# Machine-learning estimates for materials that may not exist (not calculations)

crystal  symmetry  method  remark  result
hexagonal Ti3Al(0001)/tetragonal Ag2BaGeS4(110) stack  -  ML-r²SCAN+rVV10 with HSE06 band edges  this method failed a lab check  electron barrier height 0.5 eV
Ag2CdGeS4  P3m1  ML-r2SCAN  -  average linear thermal expansion coefficient at 300 K 7 ppm/K